Surrogate-model predictions

{"compound": "ordered Hf0.5Zr0.5O2", "space_group": "Pc, no. 7", "system": "(Ti_Zr + Ta_Zr) complex, compositionally ordered alloy", "method": "ML-predicted HSE06", "complex binding energy for Ta_Zr^{-1} + Ti_Zr^{-2} → (Ta_Zr–Ti_Zr)^{-3} (positive means attraction) [eV]": -0.13}
{"compound": "rutile SnO2", "space_group": "P42/mnm, no. 136", "system": "(N_O + Cl_O) complex", "method": "ML-estimated HSE06", "complex binding energy for neutral defects (positive means attraction) [eV]": 1.14}
{"compound": "monoclinic HfO2", "system": "(Ni_Hf + Br_O) complex", "method": "ML-HSE06", "complex binding energy for Br_O^{0} + Ni_Hf^{-3} → (Br_O–Ni_Hf)^{-3} (positive means attraction) [eV]": 1.85}
{"compound": "cubic In2O3", "system": "(Li_i + C_O) complex", "method": "estimated HSE06", "complex binding energy for C_O^{+4} + Li_i^{+1} → (C_O–Li_i)^{+5} (positive means attraction) [eV]": -1.2}
{"compound": "ZrSiO4", "space_group": "I41/amd, no. 141", "system": "C hopping between interstitial positions, zircon-type, q=0", "method": "surrogate r2SCAN", "migration barrier [eV]": 1.43}
{"compound": "4H-SiC", "system": "(Li_i + O_C) complex", "method": "surrogate HSE06", "complex binding energy for O_C^{0} + Li_i^{+1} → (O_C–Li_i)^{+1} (positive means attraction) [eV]": 1.36}
{"compound": "zinc-blende InP", "system": "(Cl_i + Ga_P) complex", "method": "ML-predicted HSE06", "complex binding energy for neutral defects (positive means attraction) [eV]": 1.12}
{"compound": "monoclinic ZrO2", "system": "(V_O + Fe_Zr) complex", "method": "estimated HSE06", "remark": "shallow levels aren't counted", "double donor level (+2/+1) above Ev [eV]": 0.87}
{"compound": "Al5Y3O12", "space_group": "Ia-3d, no. 230", "system": "Mo hopping between interstitial positions, garnet, q=+6", "method": "surrogate HSE06", "migration barrier [eV]": 1.87}
{"compound": "MoS2", "space_group": "P63/mmc, no. 194", "system": "Sc hopping between interstitial positions, bulk 2H, q=+3", "method": "ML-predicted r2SCAN", "migration barrier [eV]": 1.32}
{"compound": "monoclinic Ga2O3", "system": "(Sr_Ga + F_O) complex", "method": "ML-estimated HSE06", "complex binding energy for Fermi level in the middle of the gap (positive means attraction) [eV]": 0.94}
{"compound": "h-BN", "system": "(Fe_B + Be_B) complex", "method": "estimated HSE06", "complex binding energy for Be_B^{0} + Fe_B^{0} → (Be_B–Fe_B)^{0} (positive means attraction) [eV]": 1.44}
{"compound": "anatase TiO2", "space_group": "I41/amd, no. 141", "system": "(Nb_Ti + Li_Ti) complex", "method": "ML-predicted HSE06", "complex binding energy for Fermi level at the conduction band minimum (positive means attraction) [eV]": 0.38}
{"compound": "ZnS", "space_group": "F-43m, no. 216", "system": "Ni hopping between interstitial positions, zinc-blende, q=+2", "method": "surrogate r2SCAN", "migration barrier [eV]": 0.74}
{"compound": "YF3", "space_group": "Pnma, no. 62", "system": "Cu hopping between interstitial positions, orthorhombic, q=+1", "method": "ML-estimated r2SCAN", "migration barrier [eV]": 1.13}
{"compound": "alpha-quartz SiO2", "space_group": "P3221", "system": "Mg on Si's site next to interstitial O", "method": "estimated HSE06", "remark": "shallow levels aren't counted", "double acceptor level (-1/-2) below Ec [eV]": 3.38}